# Predictions of a model fitted to DFT for real and hypothetical materials

| crystal | symmetry | method | imaginary part of the interband dielectric function at 3 eV |
|---|---|---|---|
| Fe6N2O2W | C2/m, No. 12 | ML-DFT-r2SCAN | 13.2 |
| MnPd6Pt2 | C2/m | ML-DFT-r2SCAN | 11.7 |
| Be2Fe15La2 | R-3m, No. 166 | ML-DFT-r2SCAN | 14.6 |
| BaSrLa | P3m1 | ML-DFT-r2SCAN | 4.69 |
| Ga2AgAl7 | P4mm | ML-DFT-r2SCAN | 9.3 |
| NiTa2Y | Cmcm, No. 63 | ML-DFT-r2SCAN | 14.5 |
| GeLaPtSn | P21/m, No. 11 | ML-DFT-r2SCAN | 13.4 |
| AsNiY | P-6m2, No. 187 | ML-DFT-r2SCAN | 6.91 |
| Cu4HfSnZn2 | P4/mmm, No. 123 | ML-DFT-r2SCAN | 15.1 |
| Zr2MnRh | Fm-3m | ML-DFT-r2SCAN | 16.4 |
| Cr2GaMo | Ama2, No. 40 | ML-DFT-r2SCAN | 23.2 |
| CaInRhZn2 | Imm2, No. 44 | ML-DFT-r2SCAN | 9.4 |
| CaLaPt2Y4 | Amm2, No. 38 | ML-DFT-r2SCAN | 6.90 |
| BaIrRu | Aea2, No. 41 | ML-DFT-r2SCAN | 16.0 |
| Ir2RuSb | Cmcm, No. 63 | ML-DFT-r2SCAN | 21.4 |
| GeNiY2 | R3m, No. 160 | ML-r2SCAN+rVV10 | 8.7 |
| NdTe2 | P4/nmm, No. 129 | ML-r2SCAN+rVV10 | 10.4 |
| CaSc | P-3m1 | ML-DFT-r2SCAN | 4.61 |
| AlCo2La2 | Immm, No. 71 | ML-DFT-r2SCAN | 14.1 |
| Ag6RhV | Amm2, No. 38 | ML-DFT-r2SCAN | 10.9 |
| ScSb3C | Pm-3m | ML-DFT-r2SCAN | 17.7 |
| CaS2Y | R-3m, No. 166 | ML-DFT-r2SCAN | 0.434 |
| Al2Ga3Ge3Mg3Ta | C2, No. 5 | ML-DFT-r2SCAN | 25.3 |
| La2Ir2Al | C2/c | ML-DFT-r2SCAN | 16.1 |